- BeCr2S4 [Fd-3m]: ML-DD-r2SCANH excess of the smallest direct bandgap over the fundamental bandgap at the DD-r2SCANH level 0.029 eV
- Ba2WO5 [C2]: ML-DD-r2SCANH with spin-orbit coupling excess of the smallest direct bandgap over the fundamental bandgap at the DD-r2SCANH level 0.106 eV
- HgCu3O4 [P-62c]: ML-DD-r2SCANH with spin-orbit coupling excess of the smallest direct bandgap over the fundamental bandgap at the DD-r2SCANH level 0.038 eV
- KAg2BiS3 [P21/c]: ML-DD-r2SCANH with spin-orbit coupling excess of the smallest direct bandgap over the fundamental bandgap at the DD-r2SCANH level 0.091 eV
- KBe4P3 [Cmcm]: ML-DD-r2SCANH with spin-orbit coupling excess of the smallest direct bandgap over the fundamental bandgap at the DD-r2SCANH level 0.029 eV
- GaC2P [P-4m2]: ML-DD-r2SCANH excess of the smallest direct bandgap over the fundamental bandgap at the DD-r2SCANH level 0.097 eV
- LaCd2O2(AsO4) [Cmc21]: ML-DD-r2SCANH with spin-orbit coupling excess of the smallest direct bandgap over the fundamental bandgap at the DD-r2SCANH level 0.148 eV
- KMoO3F [P21/m]: ML-DD-r2SCANH with spin-orbit coupling excess of the smallest direct bandgap over the fundamental bandgap at the DD-r2SCANH level 0.039 eV
- NaTlBr4 [I-4]: ML-DD-r2SCANH with spin-orbit coupling excess of the smallest direct bandgap over the fundamental bandgap at the DD-r2SCANH level 0.000 eV
- ScCrNbO7 [R-3]: ML-DD-r2SCANH with spin-orbit coupling excess of the smallest direct bandgap over the fundamental bandgap at the DD-r2SCANH level 0.010 eV
- VBi4P3O16 [P63]: ML-DD-r2SCANH with spin-orbit coupling excess of the smallest direct bandgap over the fundamental bandgap at the DD-r2SCANH level 0.050 eV
- ordered HfZn0.25Cd0.75Ag2SeS3 [P-1]: ML-DD-r2SCANH with spin-orbit coupling excess of the smallest direct bandgap over the fundamental bandgap at the DD-r2SCANH level 0.057 eV
- BiTaO4 [P-1]: ML-DD-r2SCANH with spin-orbit coupling excess of the smallest direct bandgap over the fundamental bandgap at the DD-r2SCANH level 0.044 eV
- Cs5Ga3O7 [C2/m]: ML-DD-r2SCANH with spin-orbit coupling excess of the smallest direct bandgap over the fundamental bandgap at the DD-r2SCANH level 0.012 eV
- LiAg2SbTeS3 [Pmn21]: ML-DD-r2SCANH with spin-orbit coupling excess of the smallest direct bandgap over the fundamental bandgap at the DD-r2SCANH level 0.012 eV
- Ag3TaTe4 [P-43m]: ML-DD-r2SCANH with spin-orbit coupling excess of the smallest direct bandgap over the fundamental bandgap at the DD-r2SCANH level 0.520 eV